These calculated values have been blurred a little, so none is exact

Compound; Space group; Case; Method; Remark; Result
HfO2; Pca21; nearest-neighbor pair of F in place of one O atom and Al in place of one Hf atom; approximate HSE06; -; energy lowering upon pairing, Al_Hf(0) + F_O(+1) → Al_Hf–F_O(+1) 0.61 eV
HfZrO4; Pc; Ta_Hf substitution paired with a missing zirconium atom, an ordered alloy; approximate HSE06; "some electrons of Ta_Hf–v_Zr(-7) may be the host's own; Ta_Hf–v_Zr(-7) may not be converged; Ta_Hf–v_Zr can rearrange into a lower defect; some electrons of Ta_Hf(-3) may be the host's own; v_Zr can rearrange into a lower defect"; fixed-charge binding energy for Ta_Hf(-3) + v_Zr(-4) → Ta_Hf–v_Zr(-7) -1.09 eV